ML estimates for materials that may not exist (not first-principles results):

LuSb3O6 (P1, triclinic) / ML-r2SCAN / hole density of states mass 3.1 m_e
IrTe8I5 (P-1, triclinic) / ML-r2SCAN+rVV10 and HSE06 / electronic polarisability 85 Å³ per formula unit